According to ML-r2SCAN+U, Ra2UPuO6 (space group Fm-3m) has a distance to the next conduction band of its spin of 0.0 eV.